SSeSr4Te2 (P-1) by ML-r2SCAN+rVV10 => DOS effective mass md* of the conduction band 0.82 mₑ
MgN2Sr2 (P21/c) by ML-r²SCAN => DOS effective mass md* of the conduction band 0.263 mₑ
Sr14PuSi7Pb3W7O48 (P21/c) by ML-r2SCAN+U => DOS effective mass md* of the conduction band 5.3 mₑ
BaCuN (Pnma) by ML-r²SCAN => DOS effective mass md* of the conduction band 0.55 mₑ
GeMg4P8 (I41/a) by ML-r²SCAN => DOS effective mass md* of the conduction band 0.92 mₑ
F5H7N3 (P212121) by ML-r2SCAN+rVV10 => DOS effective mass md* of the conduction band 3.7 mₑ
Ca3MnS5 (I4/mcm) by ML-r2SCAN+rVV10 => DOS effective mass md* of the conduction band 4.7 mₑ
Tl(H2)(SH) (Pmc21) by ML-r2SCAN+rVV10 => DOS effective mass md* of the conduction band 0.93 mₑ